Th$_{3}$IN$_{3}$Cl$_{2}$ [R$\bar{3}$m]; ML-r²SCAN+rVV10 shifted to the HSE06 gap; E$_{onset}$ (direct absorption, α = 10/μm): 4.4 eV
GdCu$_{3}$O$_{2}$(SeO$_{3}$)$_{2}$Cl [Pmmn]; ML-r²SCAN and HSE06; wavenumber ν̃ of the most intense IR line: 643 cm-1
La3Mg3TiGa2 [P-6m2]; ML-DFT-r2SCAN; fraction of incident sunlight absorbed by an opaque specimen: 39 %
Sc$_{4}$Mn$_{3}$Al [I4/mcm]; ML-DFT-r2SCAN; Curie–Weiss temperature: 180 K
Na$_{3}$Fe$_{2}$Mo$_{3}$Pb$_{3}$Se$_{12}$S$_{4}$ [P$\bar{6}$m2]; ML-r²SCAN+rVV10; vib. free energy (50 K): 29 meV atom⁻¹
C22H36CoF6O12 [P-1]; ML-r²SCAN+rVV10; ρ$_{calc}$: 1.7 g/cm^3
Mn$_{4}$Fe$_{5}$ [Cmme]; ML-DFT-r2SCAN; Fermi-level spin polarization magnitude: 3 %
Sr$_{3}$In$_{2}$P$_{4}$ [P$\bar{1}$], evaluated at temperature T = 300 K; ML-r²SCAN+rVV10; lattice thermal conductivity along the c axis: 1.8 W/(m·K)
Na$_{2}$InGaTe$_{4}$ [I$\bar{4}$2m]; ML-r²SCAN+SOC; band gap E$_{g}$ including spin-orbit coupling (r2SCAN): 0.8 eV
Y$_{3}$ZrTi$_{8}$ [R3m]; ML-DFT-r2SCAN; ratio of bulk modulus to shear modulus: 3.0
Sr21Zn4As2Pb7Se29 [Pmn21]; ML-r²SCAN+rVV10 shifted to the HSE06 gap; RI (long-wavelength limit): 2.6
PdCu$_{2}$Bi [P3]; ML-r²SCAN+rVV10; C$_{abs}$/V of a small sphere in water (700–1350 nm): 4.1 μm²/μm³